Surrogate-model predictions for materials that may not exist (not first-principles results).

## CaLaAgSe2S (#62)
ML-HSE06 results
predicted Eg^dir: 2.28 eV

## ordered CsK0.5Rb0.5AcAgCl6 (#81)
ML-GW (G0W0@r²SCAN) results
predicted Eg^dir: 6.15 eV